Throughout this document, values are a machine-learned model's estimates of what the named functional would produce, not calculations or measurements. Some random noise has been added.

Result for Sb on O's site next to Se on O's site in HfZrO4 (Pc, an ordered alloy), surrogate HSE06 level, complex binding energy for neutral defects (positive means attraction): 1.21 eV.
If surrogate HSE06 is used for interstitial niobium next to indium on the aluminum site in θ-aluminium oxide, the resulting binding energy of the complex (positive = bound) for neutral pair from neutral constituents is 1.38 eV.
At the surrogate HSE06 level, the pair binding strength (energy by which the neutral pair lies below its separate neutral constituents) for an extra W atom on the monolayer directly beside Cr at a site normally held by Mo in molybdenum diselenide monolayer is 1.6 eV.
The surrogate HSE06 pair binding energy for neutral defects (positive = bound) for a pair made of fluorine at the oxygen position and platinum at the indium position in indium gallium zinc oxide (InGaZnO4) (P2/m, alloy with ordered site occupancy) is about 0.0 eV.
The short answer is that the surrogate HSE06 complex binding energy for neutral defects (positive if bound) for a bismuth-on-carbon substitution neighboring a platinum-on-silicon substitution (Bi_C–Pt_Si) in 4H-SiC (No. 186) is 4.0 eV.
Modelling Mg substituting for Al paired with Li substituting for Al (Mg_Al–Li_Al) in zinc-blende aluminum arsenide with surrogate HSE06, one finds that the binding energy for neutral defects (> 0 is attractive) is 0.7 eV.
Surrogate HSE06 predicts the binding energy for neutral pair from neutral constituents (> 0 is attractive) for an Au–O defect pair (Au_i–O_i) in wurtzite ZnO to be 0.94 eV.
Surrogate HSE06 predicts the binding energy (positive if they attract) (between neutral defects) for interstitial Al next to interstitial Co in h-BN (P63/mmc) to be about 3.1 eV.
For interstitial Hf next to interstitial Ta in 4H-SiC (P63mc), the Eb (neutral defects, energy cost of separating the pair) at the surrogate HSE06 level of theory is 2.80 eV.
